Surrogate-model predictions

F on N's site next to Nb on B's site in BN [F-43m] was studied in estimated hybrid DFT (HSE06) (remark: shallow levels aren't counted), where its donor level (0/+1) above E_v equals 3.45 eV.
Within ML-hybrid DFT (HSE06), a Sn-on-Hf substitution paired with Na at an interstitial site (Sn_Hf–Naᵢ) in monoclinic HfO₂ [P2₁/c] (remark: shallow levels aren't counted) is found to have a transition level (−1/+1) above E_v of 4.26 eV.